Read every value below as a machine-learned estimate of what the stated method would give, not as a calculation or measurement. Some random noise has been added.

The bulk-to-interface transfer energy (dopant energy at the best interface site minus that in the semiconductor) for a single Ni interstitial placed at the NbGe2-on-Ge(110) interface (remark: an idealized interface), according to surrogate r2SCAN, is -1.9 eV.
What does surrogate r2SCAN give for the segregation energy per dopant atom of Zr at an interstitial site at an interface site in the LaC2/Si(001) stack (remark: an idealized interface)? -1.0 eV.
As for S at a site normally held by Ge at the interface that Ge(001) forms with Mo2N (remark: an idealized interface), the dopant segregation energy with surrogate r2SCAN comes out at -2.2 eV.
Checked the surrogate r2SCAN minimum segregation energy (interface minus semiconductor interior, at the most favourable site) for substitutional In on the Si site at the buried interface of CaGe-covered Si(110) (remark: an idealized interface) and got about -1.36 eV.
Going by surrogate r2SCAN, the segregation energy for the As_Si substitutional defect sitting between the Ti (hcp) film and the SiGe(001) surface (remark: an idealized interface) should be -1.8 eV.
